Predictions of a model fitted to DFT for materials that may not exist

crystal & symmetry & case & method & remark & result \\
\hline
(1 1 4)-oriented Mg5In2Te4Se4 surface & I-4m2 & - & ML-r2SCAN+rVV10 & - & ionization energy 5.82 eV \\
Mn4SnS4 (manganese tin sulfide) & I-42m & (1 0 2) slab, from the bulk band edges & ML-HSE06 & - & ionization energy 5.64 eV \\
Na3Ag3P2 & R-3m & - & ML-r2SCAN+rVV10 & - & average linear thermal expansivity at T = 300 K 23.0 10⁻⁶/K \\
lead(111) on an iron monosilicide (100) substrate & - & - & ML-r2SCAN+rVV10 with HSE06 band edges & this method failed a lab check & barrier height ΦBn 0.79 eV \\